Estimated by a model fitted to DFT

We ran estimated r2SCAN+rVV10 on CaMg2Sb2(10-11) with an iron diselenide (001) overlayer and found that its work of separation is 0.7 J/m².
We ran estimated r2SCAN+rVV10 on zirconium tritelluride (001) with an iron rhodium (100) overlayer and found that its work of separation is 1.7 J/m².
We ran estimated r2SCAN+rVV10 on barium metasilicate (001) with a calcium(111) overlayer (remark: this method failed a lab check: work of separation) and found that its work of separation is 0.7 J/m².
We ran estimated r2SCAN+rVV10 on platinum manganese (101) with an yttrium diboride (10-11) overlayer and found that its work of separation is 2.9 J/m².
We ran estimated r2SCAN+rVV10 on chrome carbide (100) with a PdGa(110) overlayer and found that its work of separation is 3.3 J/m².
We ran estimated r2SCAN+rVV10 on phosphorus(010) with a BaAg2(112) overlayer (remark: this method failed a lab check: work of separation) and found that its work of separation is 1 J/m².
When Fd-3m MgCu2(110) on Cmcm ZrTe5(010) is calculated with estimated r2SCAN+rVV10, the work of separation is 1.2 J/m².
We ran estimated r2SCAN+rVV10 on molybdenum phosphide (0001) with an iridium oxide (101) overlayer and found that its work of separation is 4.9 J/m².
When Pbcn Rh2O3(001) on F-43m CdS(110) is calculated with estimated r2SCAN+rVV10, the work of separation is 1.1 J/m².
When Ta2Ni(110) with a niobium monoxide (100) overlayer is calculated with estimated r2SCAN+rVV10, the work of separation is 4.5 J/m².
When germanium(100) with a titanium dioxide (100) [P4_2/mnm] overlayer is calculated with estimated r2SCAN+rVV10, the work of separation is 0.8 J/m².
When Pna21 BeSiN2(010) on R-3c IrF3(10-11) is calculated with estimated r2SCAN+rVV10, the work of separation is 2.2 J/m².
We ran estimated r2SCAN+rVV10 on the CuPd(110)/B-terminated scandium diboride (0001) interface (remark: this method has passed no lab check, and failed one on pairs that react) and found that its work of separation is 4.3 J/m².
When Fm-3m Ni(110) on Pnma Sr2Si(100) is calculated with estimated r2SCAN+rVV10 (remark: this method failed a lab check: work of separation), the work of separation is 2.3 J/m².
We ran estimated r2SCAN+rVV10 on LaMg2(110) with a BaNb7O9(001) overlayer and found that its work of separation is 1.9 J/m².
When hafnium monosilicide (001) with a molybdenum(110) overlayer is calculated with estimated r2SCAN+rVV10, the work of separation is 4 J/m².
When tantalum diboride (0001) with a Pt2Ge3(100) overlayer is calculated with estimated r2SCAN+rVV10, the work of separation is 3.7 J/m².
When barium iodide (001) with a BaCu2S2(001) overlayer is calculated with estimated r2SCAN+rVV10, the work of separation is 0.7 J/m².
We ran estimated r2SCAN+rVV10 on the iron(110)/boron oxide (01−11) interface (remark: this method failed a lab check: a work of adhesion's change between two substrates) and found that its work of separation is 0.8 J/m².
We ran estimated r2SCAN+rVV10 on silicon carbide (110) [F-43m] with a CaTi2O4(021) overlayer (remark: this method failed a lab check: work of separation) and found that its work of separation is 3.4 J/m².
When P212121 BaSiO3(001) on Pnma TaVO5(101) is calculated with estimated r2SCAN+rVV10, the work of separation is 0.4 J/m².
When scandium niobate (110) with a NbIr(110) overlayer is calculated with estimated r2SCAN+rVV10 (remark: this method failed a lab check: work of separation), the work of separation is 2.2 J/m².
We ran estimated r2SCAN+rVV10 on R-3 ZnSnF6(01-12) on Pnma Ca2SiO4(010) and found that its work of separation is 1.3 J/m².
We ran estimated r2SCAN+rVV10 on BaCu2O2(100) with a scandium monogermanide (111) overlayer (remark: this method failed a lab check: work of separation) and found that its work of separation is 1.3 J/m².
We ran estimated r2SCAN+rVV10 on Imm2 Cu2SnTe3(101) on Pnnm Zr2Se(110) and found that its work of separation is 2.3 J/m².
When TlErS2(0001) with a cesium tellurium bromide (111) overlayer is calculated with estimated r2SCAN+rVV10, the work of separation is 0.2 J/m².
We ran estimated r2SCAN+rVV10 on monoclinic alumina(100) with a barium stannate (110) overlayer and found that its work of separation is 0.8 J/m².
When the silver(001)/vanadium disilicide (0001) interface is calculated with estimated r2SCAN+rVV10 (remark: this method has passed no lab check, and failed one on pairs that react), the work of separation is 2.1 J/m².
We ran estimated r2SCAN+rVV10 on lanthanum scandate (001) with a Ga2AsP(001) [zincblende (100)] overlayer and found that its work of separation is 1.2 J/m².
We ran estimated r2SCAN+rVV10 on PtCoO2(0001) with a trititanium aluminide (10-10) overlayer and found that its work of separation is 7 J/m².
When TbHg(100) with a monoclinic molybdenum dioxide (100) overlayer is calculated with estimated r2SCAN+rVV10, the work of separation is 3.6 J/m².
When P4/mbm Mo3B2(100) on C2/c GdNbO4(110) is calculated with estimated r2SCAN+rVV10 (remark: this method failed a lab check: work of separation), the work of separation is 1.8 J/m².